# Machine-learning estimates for materials that may not exist (not first-principles results)

According to ML-hybrid DFT (HSE06), amorphous Sb16Si7S77 (remark: a learned potential made the glass) has a predicted gap without tail states of 2.37 eV.

According to ML-DFT (r2SCAN), amorphous 20.9Al2O3–40.5SrO–14.2Y2O3–24.3SiO2 (mol%) (remark: a learned potential made the glass) has a predicted gap with tail states of 4.13 eV.